Estimates, from a fitted model

# ML-estimated band gap [eV]; ML-estimated formation enthalpy [eV per atom]
Ba₂SrWO₆ (P2₁/c): 3.59 -3.0
Pr(InSe₂)₃: 0.99 -1.0
Mn₄Sb₁.₆Bi₀.₄I₃: 1.50 -0.44
Li₂ReH₉: 5.00 -0.20
Na₂Zr(IO₃)₆: 4.23 -0.9
SnTe₀.₉₂O₀.₀₈: 0.27 -0.35
Na3PbBi3S7: 0.98 -0.71
RuTeBr3O3: 1.64 -0.77
LiLaGeS₄: 3.18 -1.5
Na2In2SiSe6: 2.64 -0.9
KEuVO4: 1.96 -2.9
Zn2W3O8: 1.81 -2.0
SiV4S8: 0.47 -1.1
ZnCu₁.₆₉Ag₀.₃₁SnSe₄: 0.99 -0.48
Cs2Ir(PS4)2: 2.12 -0.77
CuBi₀.₃Sb₀.₇SCl₂: 1.47 -0.68